Surrogate-model predictions

| compound | functional | remark | interfacial work of separation [J/m^2] |
|---|---|---|---|
| ZrRu(111) (Pm-3m) grown on BaS3(100) (P-42_1m) | ML-estimated r2SCAN+rVV10 | this method failed a lab check: work of separation | 3.1 |
| Tl(0001) on BaO(110) (rock salt structure) | ML-estimated r2SCAN+rVV10 | this method failed a lab check: a work of adhesion's change between two substrates | 0.8 |
| P63/mmc Pm(0001) on Fm-3m SrSe(100) | ML-estimated r2SCAN+rVV10 | this method failed a lab check: work of separation | 0.9 |
| NbAs(001) (I4_1md) grown on Mo3B2(100) (P4/mbm) | ML-estimated r2SCAN+rVV10 | - | 4.7 |
| V2AlC(0001) (P6_3/mmc) grown on GaSb(111)B (F-43m) | ML-estimated r2SCAN+rVV10 | this method failed a lab check: work of separation | 3.4 |
| Hf(0001)–WO3(010) (monoclinic tungsten trioxide structure) interface | ML-estimated r2SCAN+rVV10 | this method failed a lab check: a work of adhesion's change between two substrates | 3.7 |
| Au(111) (Fm-3m) grown on Cu2ZnGeS4(110) (I-42m) | ML-estimated r2SCAN+rVV10 | this method failed a lab check: work of separation | 0.8 |
| NdHg(111) (Pm-3m) grown on PdCu3(111) (Pm-3m) | ML-estimated r2SCAN+rVV10 | - | 2.5 |
| Be(0001) (P6_3/mmc) grown on RuAl(110) (Pm-3m) | ML-estimated r2SCAN+rVV10 | - | 4.2 |
| Ti5Si4(100) (P4_12_12) grown on Th3N4(0001) (R-3m) | ML-estimated r2SCAN+rVV10 | this method failed a lab check: work of separation | 2.4 |
| Fe2B(001) (I4/mcm) grown on ZrSiSe(001) (P4/nmm) | ML-estimated r2SCAN+rVV10 | - | 1.6 |
| RbBr(100) (Fm-3m) grown on K3AuO(100) (Pm-3m) | ML-estimated r2SCAN+rVV10 | - | 0.3 |
| V(100) (Im-3m) grown on RbF(100) (Fm-3m) | ML-estimated r2SCAN+rVV10 | this method failed a lab check: work of separation | 0.5 |
| TaIr3(100) (Pm-3m) grown on Sr3Ti2O7(001) (I4/mmm) | ML-estimated r2SCAN+rVV10 | this method failed a lab check: work of separation | 2.8 |
| Ag(110) (Fm-3m) grown on CuAl2(211) (I4/mcm) | ML-estimated r2SCAN+rVV10 | - | 2.2 |
| Cu3Al(100) (Pmmn) grown on V2C(111) (Pbcn) | ML-estimated r2SCAN+rVV10 | - | 3.4 |
| Pb(001)–N-ended MoN(11−20) (δ-MoN structure) interface | ML-estimated r2SCAN+rVV10 | this method has passed no lab check, and failed one on pairs that react | 0.7 |
| K2SO4(001) (Pnma) grown on CaMg2Bi2(10-11) (P-3m1) | ML-estimated r2SCAN+rVV10 | - | 0.4 |
| Co(0001)–B-ended MoB2(0001) (rhombohedral MoB2 structure) interface | ML-estimated r2SCAN+rVV10 | this method has passed no lab check, and failed one on pairs that react | 4.6 |
| K(100) (Im-3m) grown on Bi(0001) (R-3m) | ML-estimated r2SCAN+rVV10 | - | 0.6 |
| MgAu(110) (Pm-3m) grown on Pd3B(001) (Pnma) | ML-estimated r2SCAN+rVV10 | - | 2.7 |
| I41/amd Mo2N(001) on Cmcm Zr3AlN(001) | ML-estimated r2SCAN+rVV10 | - | 3.5 |
| V2AlC(0001) (P6_3/mmc) grown on Pt2Te3(0001) (R-3m) | ML-estimated r2SCAN+rVV10 | - | 2.3 |
| I41md NbAs(001) on P63/mcm Ti5Si3(10-10) | ML-estimated r2SCAN+rVV10 | - | 4.5 |